Machine-learning estimates, not calculations

Calculations on ZnTe(110) with a LaYO3(100) overlayer with ML-r2SCAN+rVV10 yield a work of separation of 1.17 J/m2.
With ML-r2SCAN+rVV10, we obtain for cubic GeTe(100) with a NbGa3(001) overlayer (remark: this method failed a lab check: work of separation) a work of separation of 1.39 J/m2.
Calculations on tetragonal ZrO2(101) with a MgF2(100) overlayer with ML-r2SCAN+rVV10 yield a work of separation of 1.14 J/m2.
With ML-r2SCAN+rVV10, we obtain for Pnma Mg2SiO4(101) on Fm-3m CaF2(110) a work of separation of 1.56 J/m2.
Calculations on Ca5P3O12F(10-11) with a La10Si8O3(10-10) overlayer with ML-r2SCAN+rVV10 (remark: this method failed a lab check: work of separation) yield a work of separation of 0.95 J/m2.
With ML-r2SCAN+rVV10, we obtain for P-3m1 Co2AlSi2(01-11) on Pm-3m ZrRh3(100) a work of separation of 4.93 J/m2.
With ML-r2SCAN+rVV10, we obtain for Pd(111) on Nb2C(01−11) (anti-CdI2 structure) (remark: this method has passed no lab check, and failed one on pairs that react) a work of separation of 4.26 J/m2.
Calculations on Sr(001) on Si-ended Mo5Si3(110) (W5Si3 structure) with ML-r2SCAN+rVV10 (remark: this method has passed no lab check, and failed one on pairs that react) yield a work of separation of 1.7 J/m2.